Neural-network predictions for materials that may not exist (not calculations).

Task: estimate the ML-r2SCAN+rVV10 with HSE06 band edges result for Mg(0001) on brookite-type TiO2(110).
Answer: n-SBH 0.24 eV